# Predictions of a model fitted to DFT (not first-principles results)

Within ML-DFT-r2SCAN, a neutral vacant Zr site in ZrTaCo₂ [#156] (Zr-rich) is found to have an E_form of 3.05 eV.
Within ML-r2SCAN+rVV10, a neutral Fr vacancy in Fr4ThICl7 [Cmmm] (Fr-rich) is found to have an E_form of 5.14 eV.
A neutral vacant C site in ZnB₆C₆ [#2] (C-rich) was studied in ML-DFT-r2SCAN, where its E_form equals 3.19 eV.
Within ML-DFT-r2SCAN, a neutral vacant Ga site in ZrNiGa [#194] (Ga-rich) is found to have an E_form of 2.69 eV.